crystal	space group	case	method	remark	result
Li24AcYH24	P31c	-	ML-r²SCAN	-	predicted E_gap 0.21 eV
As–Te–Se glass (49 at.% As, 15 at.% Te and 36 at.% Se)	-	-	ML-r2SCAN+D3	a learned potential made the glass	formation energy 0.04 eV atom⁻¹
Sr3V6O6N8	P-3	C_N	ML-r2SCAN with HSE06 band edges	further charges may be stable	transition level ε(+/0) measured from the VBM 0.74 eV
(017) TiTa5Cr5B2 surface	Amm2	-	ML-r²SCAN	-	surface energy σ 3.29 J m⁻²
β-Ga2O3/β-In0.5Ga1.5O3 on a (010) β-Al0.5Ga1.5O3 substrate	-	-	an ML model of a dielectric-dependent hybrid + spin-orbit coupling	this method failed a lab check	CBO (β-In0.5Ga1.5O3 − β-Ga2O3) -0.56 eV
Fe5RhAl6	P2/m	(001) surface	ML-DFT-LDA	-	surface energy σ 2.40 J m⁻²
Ca3Y2Si3O12	Ia-3d	-	ML-r²SCAN	-	electronic contribution to the dielectric constant 3.15
Ag2GaAlS4	I-4	Si_Ga	ML-HSE	further charges may be stable	transition level ε(+/0) measured from the VBM 2.65 eV
ordered HfSi0.5Ge0.5	P21/m	Si–Ge antisite pair, charge: 0	ML-r²SCAN	-	close anti-site pair energy 0.14 eV
Ni3Ga2P	C2/m	-	ML-r²SCAN	-	predicted E_gap 0.00 eV
β-In0.25Ga1.75O3/β-AlIn0.25Ga0.75O3 on a (010) β-AlIn0.5Ga0.5O3 substrate	-	-	an ML model of a dielectric-dependent hybrid + spin-orbit coupling	this method failed a lab check	VBO (β-In0.25Ga1.75O3 − β-AlIn0.25Ga0.75O3) 0.04 eV
(001) Ti2MoN4 surface	Cmmm	-	ML-RPBE	-	ΔE_O (RPBE) 0.39 eV